## Ge3 Te1 Zr2 (Cmcm, no. 63)
ML-r2SCAN results
compression modulus: 81 GPa